Values estimated by a neural network for possibly hypothetical materials.

compound  symmetry  theory  energy of formation [eV per atom]
Al6Hg3S4O8  P2_1/c, No. 14  ML-HSE06  -2.07
Sn2WO4  P2_1/c, No. 14  ML-r2SCAN+rVV10  -1.70